# Predictions of a model fitted to DFT (not calculations)

CsLi3Au4I22 (P21/c) by ML-HSE -> estimated E_gap 1.53 eV
K2Li3NbSi4O13 (P-31c) by ML-r²SCAN+rVV10 -> me* 6.6 m_e
Ga(010) on B-ended NbB2(0001) (aluminium diboride structure) by ML-r²SCAN+rVV10 (remark: this method failed a lab check) -> work of interfacial separation per unit area 2.37 J/m^2
rhombohedral BaTiO3(11-20)/CaSbO3(10-1) (C2/m) heterostructure by ML-r²SCAN+rVV10 with HSE06 band edges -> valence band step from CaSbO3 to BaTiO3 -1.85 eV
YRh5 on AlGaN2(0001) by ML-r²SCAN with HSE06 band edges (remark: this method failed a lab check) -> electron Schottky barrier 1.97 eV
Os (P63/mmc), dilute Si solute by ML-r²SCAN -> solution energy relative to the elemental solute 0.66 eV
a-As0.56Na0.41Ga0.03 by ML-r²SCAN+rVV10 (remark: a learned potential made the glass) -> volumetric mass density 4.09 g/cc
Cd(0001) in contact with ZnO(11−20) by ML-r²SCAN+rVV10 with HSE06 band edges -> electron Schottky barrier 0.00 eV
ZnAl2GeN4 (I-42m), point defect C(N) by ML-HSE (remark: further charges may be stable) -> (0/-1) defect level above the top of the valence band 1.71 eV
Cu2Sb contact on β-Ga2O3(010) by ML-r²SCAN with HSE06 band edges (remark: this method failed a lab check) -> electron Schottky barrier 1.00 eV
NaInZrTeSe6 (C2) by ML-r²SCAN -> high-frequency dielectric constant ε∞ 9.8
Rh(001) in contact with BaO-terminated BaSnO3(001) by ML-r²SCAN+rVV10 with HSE06 band edges -> electron Schottky barrier -0.07 eV